These calculated values have been blurred a little, so none is exact

We ran approximate HSE06 on the nearest-neighbour configuration of one Si atom in place of a host Hf atom and Ti on the Hf sublattice in monoclinic HfO2 (remark: some electrons of Si_Hf–Ti_Hf(-3) may be the host's own) and found that its transition level above valence band (-2/-3) is 5.41 eV.

We ran approximate HSE06 on C occupying one Si site and substitutional Hf on the Si site on neighbouring sites in β-Si3N4 and found that its thermodynamic +1/0 level above the valence band is 0.36 eV.

We ran approximate HSE06 on the Cl_O-H_i complex in monoclinic ZrO2 (remark: at or just beyond a band edge in HSE06) and found that its ε(-1/-2) referenced to the valence band edge is 5.45 eV.

We ran approximate HSE06 on P at a site normally held by Si paired with Zn occupying one Si site at nearest-neighbour distance in silicon and found that its transition level for 0/-1 relative to the VBM is 0.39 eV.

We ran approximate HSE06 on a complex of an Al atom occupying a Zr site and Ti substituting for Hf in Hf0.5Zr0.5O2 in hafnia's polar orthorhombic form, with Hf and Zr in alternate (001) planes and found that its -1/-2 charge-state transition energy above the VBM is 4.01 eV.

When C occupying one Si site with a vacant Si site as its nearest neighbour in alpha-quartz SiO2 (P3221) is calculated with approximate HSE06 (remark: C_Si–v_Si(-3) may not be converged; C_Si–v_Si(-4) may not be converged; C_Si–v_Si can rearrange into a lower defect), the location of ε(-3/-4) above the valence band edge is 5.73 eV.

We ran approximate HSE06 on F on O's site next to N on O's site in bixbyite Sc2O3 and found that its transition level above valence band (+2/+1) is 1.45 eV.

When a single N vacancy directly beside a single Mg atom replacing B in bulk hexagonal BN is calculated with approximate HSE06, the thermodynamic -1/-2 level above the valence band is 5.11 eV.

We ran approximate HSE06 on the Mg_Al-V_Al pair in wurtzite AlN (remark: Mg_Al–v_Al(+2) can rearrange into a lower defect; the host may rearrange around Mg_Al–v_Al(+2); Mg_Al–v_Al can rearrange into a lower defect) and found that its thermodynamic charge transition level (+2/0) from the valence band is 0.48 eV.

We ran approximate HSE06 on a nearest-neighbor pair of Si replacing an Al atom and a Si_Al substitution in zinc-blende AlAs and found that its +2/0 thermodynamic level (from VBM) is 1.68 eV.

When Fe at a site normally held by Ga and the C-on-N substitution side by side in hexagonal GaN is calculated with approximate HSE06, the thermodynamic 0/-1 level above the valence band is 1.87 eV.

When the 1NN complex of the O monovacancy with a vacancy left by a missing O atom in Si2N2O (Cmc21) is calculated with approximate HSE06, the +2/0 level, VBM-referenced is 1.3 eV.

When Ge substituting for Si and the Ga-on-Si substitution on neighbouring sites in 4H-SiC is calculated with approximate HSE06 (remark: Ga_Si–Ge_Si(+1) may not be converged; at or just beyond a band edge in HSE06), the +1/0 ionization level above the VBM is 0.28 eV.

When O at a site normally held by C immediately neighbouring one O atom in place of a host C atom in diamond is calculated with approximate HSE06, the +2/+1 charge-state transition energy above the VBM is 1.05 eV.

When the C_O-Si_Ga complex in β-Ga2O3 (C2/m) is calculated with approximate HSE06, the transition level above valence band (0/-1) is 4.25 eV.

We ran approximate HSE06 on the nearest-neighbour pair of the Sn-on-In substitution and H at an interstitial site in InGaZnO4 (P2/m) (an ordered alloy) (remark: at or just beyond a band edge in HSE06) and found that its E(+2/0) − E_VBM is 3.69 eV.

When a complex of Mg on the In sublattice and Ti substituting for In at nearest-neighbour separation in bixbyite In2O3 is calculated with approximate HSE06, the thermodynamic charge transition level (+1/0) from the valence band is 0.31 eV.

When the Mg_Ga-H_i complex in zinc-blende GaP (F-43m) is calculated with approximate HSE06, the position of the 0/-2 level above the VBM is 1.55 eV.